Surrogate-model predictions

{"formula": "Cu (001) bonded to B-terminated aluminium diboride-structured ScB2 (11−21)", "xc": "estimated r2SCAN+rVV10", "remark": "this method has passed no lab check, and failed one on pairs that react", "work of separation [J m⁻²]": 3.44}
{"formula": "Pm-3m ThTe(110) on Fm-3m Cu(100)", "xc": "estimated r2SCAN+rVV10", "work of separation [J m⁻²]": 2.21}
{"formula": "TiIr3 (110)/MgF2 (110) interface", "xc": "estimated r2SCAN+rVV10", "remark": "this method failed a lab check: work of separation", "work of separation [J m⁻²]": 0.79}
{"formula": "Fd-3m LuIr2(110) on Fm-3m NaBr(110)", "xc": "estimated r2SCAN+rVV10", "remark": "this method failed a lab check: work of separation", "work of separation [J m⁻²]": 0.85}
{"formula": "Ti5Se4 (100)/Sr3GeO (010) interface", "xc": "estimated r2SCAN+rVV10", "remark": "this method failed a lab check: work of separation", "work of separation [J m⁻²]": 1.02}
{"formula": "TiTc (111)/TaC (100) interface", "xc": "estimated r2SCAN+rVV10", "work of separation [J m⁻²]": 3.6}
{"formula": "Ba3SnO (110)/YCu5 (10-10) interface", "xc": "estimated r2SCAN+rVV10", "work of separation [J m⁻²]": 1.18}
{"formula": "V2GaC (10-10)/tetragonal GeO2 (110) interface", "xc": "estimated r2SCAN+rVV10", "remark": "this method failed a lab check: work of separation", "work of separation [J m⁻²]": 1.59}
{"formula": "MoSi2 (110)/Ag3PS4 (010) interface", "xc": "estimated r2SCAN+rVV10", "remark": "this method failed a lab check: work of separation", "work of separation [J m⁻²]": 1.28}
{"formula": "Ni3Sn4 (20-1)/TaNi3 (010) interface", "xc": "estimated r2SCAN+rVV10", "work of separation [J m⁻²]": 3.56}
{"formula": "Hf (0001) bonded to B-terminated aluminium diboride-structured VB2 (0001)", "xc": "estimated r2SCAN+rVV10", "remark": "this method has passed no lab check, and failed one on pairs that react", "work of separation [J m⁻²]": 7.3}
{"formula": "Cu (100)/HgF2 (100) interface", "xc": "estimated r2SCAN+rVV10", "remark": "this method failed a lab check: work of separation", "work of separation [J m⁻²]": 2.2}
{"formula": "Zn (10-10)/Ca3SnO (110) interface", "xc": "estimated r2SCAN+rVV10", "remark": "this method failed a lab check: work of separation", "work of separation [J m⁻²]": 1.28}
{"formula": "I4/mcm Zr2Si(101) on Fm-3m SrO(100)", "xc": "estimated r2SCAN+rVV10", "remark": "this method failed a lab check: work of separation", "work of separation [J m⁻²]": 1.16}
{"formula": "HoRh (110)/Ra (100) interface", "xc": "estimated r2SCAN+rVV10", "work of separation [J m⁻²]": 1.29}
{"formula": "hexagonal Co (10-11)/SiSe2 (110) interface", "xc": "estimated r2SCAN+rVV10", "remark": "this method failed a lab check: work of separation", "work of separation [J m⁻²]": 0.82}
{"formula": "Mo2N (101)/LaMg2 (100) interface", "xc": "estimated r2SCAN+rVV10", "work of separation [J m⁻²]": 3.36}
{"formula": "Fd-3m TiW(110) [bcc (110)] on P63/mmc Mg(10-10)", "xc": "estimated r2SCAN+rVV10", "work of separation [J m⁻²]": 2.33}
{"formula": "Au (111)/Ba2NF (0001) interface", "xc": "estimated r2SCAN+rVV10", "remark": "this method failed a lab check: work of separation", "work of separation [J m⁻²]": 0.89}
{"formula": "PdP2O6 (010)/Ag3PO4 (100) interface", "xc": "estimated r2SCAN+rVV10", "work of separation [J m⁻²]": 0.52}
{"formula": "Ce (111) bonded to C-terminated tungsten carbide-structured WC (0001)", "xc": "estimated r2SCAN+rVV10", "remark": "this method has passed no lab check, and failed one on pairs that react", "work of separation [J m⁻²]": 6.2}
{"formula": "Cmcm ScGe2(021) on Fm-3m Ca(110)", "xc": "estimated r2SCAN+rVV10", "work of separation [J m⁻²]": 2.12}
{"formula": "SiS2 (110)/NaN3 (01-12) interface", "xc": "estimated r2SCAN+rVV10", "work of separation [J m⁻²]": 0.21}
{"formula": "Nb5B6 (010)/PrHg (110) interface", "xc": "estimated r2SCAN+rVV10", "work of separation [J m⁻²]": 2.9}
{"formula": "Fm-3m Pd(110) on Fd-3m ZnGa2O4(111)", "xc": "estimated r2SCAN+rVV10", "remark": "this method failed a lab check: work of separation", "work of separation [J m⁻²]": 2.43}
{"formula": "Nb6C5 (11-1)/WB (001) interface", "xc": "estimated r2SCAN+rVV10", "work of separation [J m⁻²]": 3.63}
{"formula": "Pm-3m YZn(111) on R-3m Sb(0001)", "xc": "estimated r2SCAN+rVV10", "work of separation [J m⁻²]": 2.23}
{"formula": "TmAu (110)/Co2MnGa (110) interface", "xc": "estimated r2SCAN+rVV10", "work of separation [J m⁻²]": 3.04}
{"formula": "Cmcm ZrSi2(010) on Pm-3m LuMg(110)", "xc": "estimated r2SCAN+rVV10", "work of separation [J m⁻²]": 3.3}
{"formula": "Ni(111) on NbB(111) (CrB structure)", "xc": "estimated r2SCAN+rVV10", "remark": "this method has passed no lab check, and failed one on pairs that react", "work of separation [J m⁻²]": 4.63}
{"formula": "ThSe (100)/ZrIr3 (100) interface", "xc": "estimated r2SCAN+rVV10", "work of separation [J m⁻²]": 3.63}
{"formula": "RuTe2 (111)/CaMg2Bi2 (0001) interface", "xc": "estimated r2SCAN+rVV10", "work of separation [J m⁻²]": 1.06}